Q: What does ML-r2SCAN+rVV10 give for a-Sn20Zn15.7In3.5O60.9 (remark: a learned potential made the glass)?
A: The Young's modulus of elasticity is 117 GPa.

Q: What does ML-r2SCAN+rVV10 give for a-Zr17.3Ta8.3Hf6.4O68.1 (remark: a learned potential made the glass)?
A: The Young's modulus of elasticity is 129 GPa.

Q: What does ML-r2SCAN+rVV10 give for a-Mg–Al–O–N (46.3 at.% Mg, 8.8 at.% Al, 15.7 at.% O and 29.2 at.% N) (remark: a learned potential made the glass)?
A: The Young's modulus of elasticity is 127 GPa.

Q: What does ML-r2SCAN+rVV10 give for amorphous B52H26N16C6 at 1.741 g/cm³ (remark: a learned potential made the glass)?
A: The Young's modulus of elasticity is 122 GPa.

Q: What does ML-r2SCAN+rVV10 give for amorphous Zr96Al4 oxide (remark: a learned potential made the glass)?
A: The Young's modulus of elasticity is 141 GPa.

Q: What does ML-r2SCAN+rVV10 give for a-Si–Mg–O–N (29.2 at.% Si, 11.4 at.% Mg, 38.6 at.% O and 20.8 at.% N) (remark: a learned potential made the glass)?
A: The Young's modulus of elasticity is 133 GPa.

Task: estimate the ML-r2SCAN+rVV10 result for amorphous B65Sr21Si14 oxide (remark: a learned potential made the glass).
Answer: Young's modulus of elasticity 48.2 GPa

Q: What does ML-r2SCAN give for Ca4C amorphous alloy (remark: a learned potential made the glass; the modulus is about 15% above a fully relaxed glass's)?
A: The Young's modulus of elasticity is 20.7 GPa.